Machine-learning estimates, not calculations

[ML-estimated HSE06] sapphire (alumina), calcium–hafnium complex (Ca_Al–Hf_Al): E_b (positive = bound) for (Ca_Al–Hf_Al) (q = +2) from Ca_Al (q = +1) + Hf_Al (q = +1) = 0.07 eV
[ML-estimated r2SCAN] polar orthorhombic hafnium oxide [Pca2₁], Feᵢ diffusion, q = +3: migration barrier = 2.71 eV